Estimated by a model fitted to DFT

surrogate r2SCAN+rVV10 run on V3B4(001) [Immm]/CrN(100) [Fm-3m] (remark: this method failed a lab check: work of separation) finished: interface separation energy = 4.42 J/m^2